These calculated values have been blurred a little, so none is exact

At the approximate HSE06 level, a nearest-neighbor pair of a Ga_Sb substitution and substitutional gallium on the antimony sublattice in zinc-blende GaSb (remark: Ga_Sb(0) may not be converged) shows an equilibrium binding energy at the valence band's top of 0.19 eV.
According to approximate HSE06, a nearest-neighbor pair of an extra, interstitial C atom and B replacing a C atom in diamond (C) has an energy released by the reaction B_C(-1) + C_i(+1) + h⁺ → B_C–C_i(+1) of 3.11 eV.
At the approximate HSE06 level, a single Mg atom replacing Zn directly beside the O interstitial in crystalline InGaZnO4, with Ga and Zn ordered in rows shows a binding energy when E_F lies at mid-gap of 0.07 eV.
At the approximate HSE06 level, the nearest-neighbour pair of one Sr atom in place of a host Hf atom and the N_O substitutional defect in monoclinic HfO2 shows a pair binding energy (N_O(+1) + Sr_Hf(-2) → N_O–Sr_Hf(-1)) of 0.93 eV.
At the approximate HSE06 level, the N_O-N_O pair in quartz-type GeO2 shows a neutral binding energy of 0.9 eV.
According to approximate HSE06, N on the O site beside a F_O substitution in bixbyite In2O3 has a binding energy (positive if they attract) (between neutral defects) of 1.13 eV.
At the approximate HSE06 level, an Y_Al substitution paired with an Y_Al substitution in α-Al2O3 shows a binding energy (positive if they attract) (Fermi level at the conduction band's bottom) of 0.33 eV.
At the approximate HSE06 level, substitutional N on the O sublattice beside Ge on the La site in hexagonal La2O3 (remark: Ge_La–N_O(+8) may not be converged; the host may rearrange around N_O(+7); N_O(+7) may not be converged) shows an energy lowering upon pairing, Ge_La(+1) + N_O(+7) → Ge_La–N_O(+8) of 0.39 eV.
According to approximate HSE06, the first-neighbour pair formed by the O monovacancy and an extra H atom between lattice sites in cubic Y2O3 (remark: the atom fills the vacancy) has a binding energy (positive if they attract) (between neutral defects) of 3.36 eV.
According to approximate HSE06, the V_Sn-H_i pair in rutile SnO2 (remark: v_Sn–H_i(+1) can rearrange into a lower defect; the host may rearrange around v_Sn–H_i(+1); v_Sn–H_i can rearrange into a lower defect; v_Sn(0) can rearrange into a lower defect; the host may rearrange around v_Sn(0); v_Sn can rearrange into a lower defect) has a binding energy evaluated at the valence band's top of 1.59 eV.
According to approximate HSE06, an interstitial H atom as a nearest neighbour of a single Ga atom replacing Ti in rutile TiO2 in P42/mnm (remark: sensitive to the host's soft mode) has a binding energy (positive if they attract) (between neutral defects) of 2.87 eV.
According to approximate HSE06, a nearest-neighbor pair of a vacancy on the Al site and S at a N site in wurtzite AlN (remark: S_N–v_Al can rearrange into a lower defect; v_Al can rearrange into a lower defect) has a binding energy for S_N(+1) + v_Al(-3) → S_N–v_Al(-2) of 3.34 eV.
At the approximate HSE06 level, substitutional Si on the Ga sublattice next to a missing Ga atom in zinc-blende GaAs in F-43m (remark: v_Ga can rearrange into a lower defect) shows a fixed-charge binding energy (q = -1) of 1.21 eV.
According to approximate HSE06, one Cd atom in place of a host Ga atom as a nearest neighbour of Al occupying one Ga site in wurtzite GaN has a stabilization energy of the pair in Al_Ga(0) + Cd_Ga(0) → Al_Ga–Cd_Ga(0) of 0.19 eV.
At the approximate HSE06 level, the 1NN complex of F at a site normally held by O with an interstitial H atom in α-quartz SiO2 shows a pair binding energy at total charge +2 of -0.75 eV.
At the approximate HSE06 level, the H_i defect directly beside an empty Hf lattice site in hafnon, HfSiO4 (remark: the host may rearrange around v_Hf–H_i(+1)) shows a binding energy of the complex formed via v_Hf(0) + H_i(+1) → v_Hf–H_i(+1) of 1.56 eV.